Approximate values from a learned model for known or invented materials (not calculations)

With ML-r²SCAN+rVV10 shifted to the HSE06 gap, we obtain for tetragonal Hf2H8N4O4Se (P-42m, no. 111) a direct absorption edge (α = 1 μm⁻¹) of 4.96 eV.

With ML-r²SCAN+rVV10 with HSE06 band edges, we obtain for Pb2ZrTiO6 (110) (I4mm) [perovskite (100)] on a CdCN2 (01-12) (R-3m) substrate a conduction band lineup (Pb2ZrTiO6 measured from CdCN2) of -0.33 eV.

With ML-r²SCAN+rVV10, we obtain for (TeO2)0.802(Nb2O5)0.198 glass (remark: a learned potential made the glass) a ⟨CN_cation⟩ of 4.59.

With ML-r2SCAN, we obtain for Ta2CrFeC3 (P-421c) a spectral reflectance R(λ) at 650 nm of 52.8 %.

With ML-r²SCAN+U, we obtain for tetragonal CoAlO4 (I41md, no. 109) a spin polarisation of the current of 22 %.

Calculations on orthorhombic Ca3InAlN4 (Pca21, no. 29) with ML-r2SCAN yield a ρ of 3.99 g/cc.

With ML-r2SCAN, we obtain for rhombohedral Ba3Lu2In2O9 (R32, no. 155) an estimated V(dE_g/dV) of -5.11 eV.

With ML-r2SCAN, we obtain for trigonal CsPdIO6 (P312, no. 149) an electron effective mass in the ab plane of 2.75 m_e.